Estimated by a model fitted to DFT

{"formula": "alpha-quartz SiO2", "sg": "P3221", "case": "As on O's site next to interstitial vanadium (V, which isn't a vacancy)", "xc": "ML-predicted HSE06", "remark": "shallow levels aren't counted", "transition level above valence band (0/-1) [eV]": 6.7}